Task: estimate the ML-r²SCAN+rVV10 with HSE06 band edges result for Al_Ge in MgGeSb2 in I-42d (under the most favorable growth conditions for the defect) (remark: further charges may be stable).
Answer: formation energy with Fermi level in mid gap 0.03 eV

Task: estimate the ML-r²SCAN+rVV10 with HSE06 band edges result for the PdBi2–1L h-BN interface (remark: this method failed a lab check).
Answer: electron barrier 2.48 eV

Task: estimate the ML-r²SCAN result for BaAl2SnN4 in P21.
Answer: formation energy -0.99 eV per atom

Q: What does ML-r²SCAN+rVV10 give for amorphous Ba43Zn34Sn23 oxide (remark: a learned potential made the glass)?
A: The density is 5.75 g/cm³.

Task: estimate the ML-r²SCAN+rVV10 result for VAs2 in bilayer form (remark: this method failed a lab check).
Answer: work of separation 0.435 J/m²

Q: What does ML-HSE06 give for the (10-11) surface of Ca3GeC3 in R-3 (from the bulk band edges)?
A: The ionization potential is 2.85 eV.

Task: estimate the ML-r²SCAN+rVV10 result for InHfSbO6 in P-1.
Answer: estimated band gap 2.99 eV

Task: estimate the ML-r²SCAN result for ScSbS3 in R3m.
Answer: electronic permittivity 9.6